Formula & Theory & Remark & Result \\
\hline
R-3m RbNdS2(10-14) on I-42d AgGaS2(101) & ML-r²SCAN+rVV10 with HSE06 band edges & 4f levels left out & valence band step from AgGaS$_{2}$ to RbNdS$_{2}$ -0.28 eV \\
cubic InAs(110)/anti-PbCl2-type Cs$_{2}$S(100) heterostructure & ML-r²SCAN+rVV10 with HSE06 band edges & - & valence band step from Cs$_{2}$S to InAs 0.05 eV \\
P-3m1 Ag2BaS2(0001) on Cmcm CaPtO3(011) & ML-r²SCAN+rVV10 with HSE06 band edges & - & valence band step from CaPtO$_{3}$ to Ag$_{2}$BaS$_{2}$ 0.32 eV \\
monoclinic V$_{2}$O$_{5}$(001)/SrBe$_{2}$P$_{2}$(10$\bar{1}$1) (P$\bar{3}$m1) heterostructure & ML-r²SCAN+rVV10 with HSE06 band edges & - & valence band step from SrBe$_{2}$P$_{2}$ to V$_{2}$O$_{5}$ -2.54 eV \\
orthorhombic Ca$_{2}$Ge(100)/hexagonal K$_{3}$Sb(0001) heterostructure & ML-r²SCAN+rVV10 with HSE06 band edges & - & valence band step from K$_{3}$Sb to Ca$_{2}$Ge 1.07 eV \\
cubic antiperovskite Ca$_{3}$PN(110)/tetragonal Sr$_{4}$P$_{2}$O(001) heterostructure & ML-r²SCAN+rVV10 with HSE06 band edges & - & valence band step from Sr$_{4}$P$_{2}$O to Ca$_{3}$PN 0.98 eV \\
orthorhombic KO(111)/orthorhombic BaTiO$_{3}$(100) heterostructure & ML-r²SCAN+rVV10 with HSE06 band edges & - & valence band step from BaTiO$_{3}$ to KO 1.52 eV \\
tetragonal BaTe$_{2}$(100)/anti-Ruddlesden-Popper Ca$_{4}$P$_{2}$O(110) heterostructure & ML-r²SCAN+rVV10 with HSE06 band edges & - & valence band step from Ca$_{4}$P$_{2}$O to BaTe$_{2}$ 0.13 eV \\